Machine-learning estimates, not calculations

Q: What does ML-estimated r2SCAN+rVV10 give for TiN(001) in contact with RuO2(100) (remark: this method has passed no lab check, and failed one on pairs that react)?
A: The work of separation W_sep is 2.57 J/m^2.

Task: estimate the ML-estimated r2SCAN+rVV10 result for a film of hexagonal C(0001) on FeRh(110).
Answer: work of separation W_sep 0.57 J/m^2

Q: What does ML-estimated r2SCAN+rVV10 give for a film of TiSe(10-10) on LaZn(110)?
A: The work of separation W_sep is 1.48 J/m^2.

Q: What does ML-estimated r2SCAN+rVV10 give for a film of Zr(0001) on TaB2(10-11)?
A: The work of separation W_sep is 4.33 J/m^2.

Task: estimate the ML-estimated r2SCAN+rVV10 result for a film of Zn(0001) on CaZn2As2(10-11) (remark: this method failed a lab check: work of separation).
Answer: work of separation W_sep 0.71 J/m^2

Q: What does ML-estimated r2SCAN+rVV10 give for a film of Li2ZrF6(10-10) on Ca2Si(100)?
A: The work of separation W_sep is 0.63 J/m^2.

Task: estimate the ML-estimated r2SCAN+rVV10 result for a film of HfB2(0001) on BeTe(111)A (remark: this method failed a lab check: work of separation).
Answer: work of separation W_sep 2.55 J/m^2

Q: What does ML-estimated r2SCAN+rVV10 give for a film of SnO(001) on CdZnTe2(001) [zincblende (100)]?
A: The work of separation W_sep is 0.28 J/m^2.

Task: estimate the ML-estimated r2SCAN+rVV10 result for a film of CuAu3(100) on Sc3InN(100).
Answer: work of separation W_sep 3.01 J/m^2

Task: estimate the ML-estimated r2SCAN+rVV10 result for a film of Hf3Ge2(110) on SnSe2(0001) (remark: this method failed a lab check: work of separation).
Answer: work of separation W_sep 3.23 J/m^2

Q: What does ML-estimated r2SCAN+rVV10 give for a film of LaH2(111) on NbAu2(11-20)?
A: The work of separation W_sep is 2.47 J/m^2.

Task: estimate the ML-estimated r2SCAN+rVV10 result for a film of YSb(100) on Sr3SnO(110).
Answer: work of separation W_sep 0.61 J/m^2

Q: What does ML-estimated r2SCAN+rVV10 give for a film of TaS3(10-2) on PtSn(10-11)?
A: The work of separation W_sep is 0.89 J/m^2.

Task: estimate the ML-estimated r2SCAN+rVV10 result for a film of NbSb2(10-1) on LuIr2(111).
Answer: work of separation W_sep 2.38 J/m^2

Q: What does ML-estimated r2SCAN+rVV10 give for Cmce Ga(001) on P21/c La2SiO5(100) (remark: this method failed a lab check: work of separation)?
A: The work of separation W_sep is 0.82 J/m^2.

Q: What does ML-estimated r2SCAN+rVV10 give for Fd-3m Bi2Ru2O7(100) on Cmcm ZrSi2(010)?
A: The work of separation W_sep is 3.58 J/m^2.

Task: estimate the ML-estimated r2SCAN+rVV10 result for a film of hexagonal C(0001) on PbI2(0001) (remark: this method failed a lab check: work of separation).
Answer: work of separation W_sep 0.21 J/m^2

Q: What does ML-estimated r2SCAN+rVV10 give for a film of RuAl(110) on Nb3B2(100)?
A: The work of separation W_sep is 4.85 J/m^2.

Task: estimate the ML-estimated r2SCAN+rVV10 result for a film of NbAs(001) on CsBr(110) (remark: this method failed a lab check: work of separation).
Answer: work of separation W_sep 0.8 J/m^2

Task: estimate the ML-estimated r2SCAN+rVV10 result for Fd-3m NdMg2(111) on P63/mmc Ru(10-10).
Answer: work of separation W_sep 3.79 J/m^2

Q: What does ML-estimated r2SCAN+rVV10 give for a film of Rb2Se(110) on cubic La2O3(110)?
A: The work of separation W_sep is 0.76 J/m^2.

Task: estimate the ML-estimated r2SCAN+rVV10 result for a film of BaAg5(10-10) on TbZn(110).
Answer: work of separation W_sep 1.89 J/m^2

Task: estimate the ML-estimated r2SCAN+rVV10 result for a film of MgTa2O6(100) on CaTe(100).
Answer: work of separation W_sep 0.91 J/m^2

Task: estimate the ML-estimated r2SCAN+rVV10 result for Cu(111) in contact with Re-ended ReB2(0001) (remark: this method has passed no lab check, and failed one on pairs that react).
Answer: work of separation W_sep 4.06 J/m^2

Task: estimate the ML-estimated r2SCAN+rVV10 result for a film of LaB6(111) on TiGe2(010).
Answer: work of separation W_sep 1.6 J/m^2

Q: What does ML-estimated r2SCAN+rVV10 give for a film of ScB12(111) on ScB2(0001)?
A: The work of separation W_sep is 7.26 J/m^2.

Task: estimate the ML-estimated r2SCAN+rVV10 result for a film of VB2(10-12) on SnSe(111) [Cmcm] (remark: this method failed a lab check: work of separation).
Answer: work of separation W_sep 2.36 J/m^2

Task: estimate the ML-estimated r2SCAN+rVV10 result for a film of MnSb(10-10) on PbI2(0001) (remark: this method failed a lab check: work of separation).
Answer: work of separation W_sep 0.2 J/m^2

Q: What does ML-estimated r2SCAN+rVV10 give for a film of Mo2N(001) on CuSe2(101)?
A: The work of separation W_sep is 2.54 J/m^2.

Task: estimate the ML-estimated r2SCAN+rVV10 result for a film of ZrIr3(100) on Zr5Te4(110).
Answer: work of separation W_sep 2.72 J/m^2

Task: estimate the ML-estimated r2SCAN+rVV10 result for a film of ZnO(11-20) on InGaN2(010) [wurtzite (10-10)].
Answer: work of separation W_sep 1.66 J/m^2

Task: estimate the ML-estimated r2SCAN+rVV10 result for a film of CoPt(001) on YbIn(100).
Answer: work of separation W_sep 3.65 J/m^2